# Predictions of a model fitted to DFT for known or invented materials

1. Sr2TaN3 [C2/c], interstitial N: ML-HSE06 (remark: further charges may be stable) acceptor ionization energy (0/1−) 2.12 eV
2. SrBa3Ti4O12 [Im-3]: ML-r2SCAN, quasi-harmonic to first order r2SCAN-calculated average linear thermal expansivity at T = 300 K 12.9 10⁻⁶/K
3. ThCo2Fe3 [#65], (010) surface plane: ML-r2SCAN ΔE_H2O* (r2SCAN) -0.81 eV
4. BaBe(SbO4)F [P21/c]: ML-r2SCAN static dielectric constant 10.6